Estimates for ideal, clean interfaces

{"compound": "Ni(100) with a CoSi(110) overlayer", "method": "surrogate r2SCAN+rVV10", "ideal work of separation (W_sep) [J m⁻²]": 4.17}
{"compound": "Ge₄As₂Te₇(0001) with a WC(10-11) overlayer", "method": "surrogate r2SCAN+rVV10", "remark": "this method failed a lab check: work of separation", "ideal work of separation (W_sep) [J m⁻²]": 1.7}
{"compound": "Cu(111) on NbN(110) (rock salt structure)", "method": "surrogate r2SCAN+rVV10", "remark": "this method has passed no lab check, and failed one on pairs that react", "separation work [J m⁻²]": 2.95}
{"compound": "Ir(111) on a Sr-terminated cubic perovskite-type SrMoO₃(001) substrate", "method": "surrogate r2SCAN+rVV10", "remark": "this method has passed no lab check, and failed one on pairs that react", "separation work [J m⁻²]": 1.73}
{"compound": "Pm-3m NdCd(110) on P42/mnm SnO2(100)", "method": "surrogate r2SCAN+rVV10", "remark": "this method failed a lab check: work of separation", "ideal work of separation (W_sep) [J m⁻²]": 3.53}
{"compound": "V₂AlC(10-10) with a Ti₂GaN(10-10) overlayer", "method": "surrogate r2SCAN+rVV10", "ideal work of separation (W_sep) [J m⁻²]": 4.54}
{"compound": "AgGaS₂(101) with a Nb₅B₆(010) overlayer", "method": "surrogate r2SCAN+rVV10", "remark": "this method failed a lab check: work of separation", "ideal work of separation (W_sep) [J m⁻²]": 2.78}
{"compound": "hexagonal C(0001) with a PdHg(111) overlayer", "method": "surrogate r2SCAN+rVV10", "ideal work of separation (W_sep) [J m⁻²]": 0.55}
{"compound": "monoclinic HfO₂(10-1) with a Ta₂Se₃(10-1) overlayer", "method": "surrogate r2SCAN+rVV10", "remark": "this method failed a lab check: work of separation", "ideal work of separation (W_sep) [J m⁻²]": 0.64}
{"compound": "RbErO₂(0001) with a Ti₂AlC(0001) overlayer", "method": "surrogate r2SCAN+rVV10", "remark": "this method failed a lab check: work of separation", "ideal work of separation (W_sep) [J m⁻²]": 0.34}
{"compound": "R-3m RbLaO2(0001) on R-3m LaCuO2(11-20)", "method": "surrogate r2SCAN+rVV10", "ideal work of separation (W_sep) [J m⁻²]": 0.37}
{"compound": "YGa₂(10-11) with a TaB₂(10-11) overlayer", "method": "surrogate r2SCAN+rVV10", "ideal work of separation (W_sep) [J m⁻²]": 2.16}
{"compound": "ScAl₃(100) with a Mo₂B(211) overlayer", "method": "surrogate r2SCAN+rVV10", "ideal work of separation (W_sep) [J m⁻²]": 3.94}
{"compound": "ScRh₃(111) with a Pd(100) overlayer", "method": "surrogate r2SCAN+rVV10", "ideal work of separation (W_sep) [J m⁻²]": 3.96}
{"compound": "ThRh₃(110) with a NbC(100) overlayer", "method": "surrogate r2SCAN+rVV10", "ideal work of separation (W_sep) [J m⁻²]": 3.44}
{"compound": "HgCdTe₂(112) [zincblende (110)] with a Pd(110) overlayer", "method": "surrogate r2SCAN+rVV10", "remark": "this method failed a lab check: work of separation", "ideal work of separation (W_sep) [J m⁻²]": 2.35}